Machine-learning estimates, not calculations

Q: What does ML-estimated r2SCAN+rVV10 give for monoclinic Ni₃Sn₄(001) covered by hexagonal Re(101̄0)?
A: The separation work is 3.62 J/m2.